Estimated by a model fitted to DFT

Crystal; Space group; System; Functional; Result
o-HfO₂; Pca2₁, orthorhombic; Be substitutional on Hf complexed with a Ti substitutional on Hf; ML-estimated HSE06 hybrid DFT; binding energy of the complex for (Be_Hf–Ti_Hf)• formed from Be_Hf• + Ti_Hf× (energy cost of separating the pair) 0.49 eV
SiC; P6₃mc, hexagonal; Mgᵢ diffusion, 4H, net charge 0; ML-r2SCAN meta-GGA; migration barrier 1.96 eV